ML estimates:

Formula  Symmetry  Functional  Result
Ca₄SeTe₃  P4/mmm  ML-r2SCAN meta-GGA  K_0 42.2 GPa
Mg2V3O8  P63mc  ML-r2SCAN+U  hole mass 7.4 mₑ